a-Te₀.₇₂Ga₀.₁₄Sb₀.₁₄; ML-r²SCAN+D3 (remark: a learned potential made the glass); formation energy -0.07 eV/atom
film of Au(111) on La₂SiO₅(1̄01) (X1 oxyorthosilicate structure); ML-r²SCAN+rVV10 (remark: this method failed a lab check); work of separation 0.73 J/m²
AuNiCu₃Ga₈In₃Ba₄ (P2₁/m, no. 11); ML-r2SCAN; formation energy -0.40 eV/atom
ZnAl₃Ta₂N₇ (C222₁, no. 20); ML-r2SCAN; mean lattice thermal conductivity with one isotope of each element at 300 K by the Boltzmann equation in r2SCAN 28.8 W/(m K)